Machine-learning estimates, not calculations

Formula & Theory & Remark & Interfacial work of separation [J m⁻²] \\
\hline
ScNi2(111) [Fd-3m]/SiO2(101) [I-42d] interface & ML-estimated r2SCAN+rVV10 & this method failed a lab check: work of separation & 3.27 \\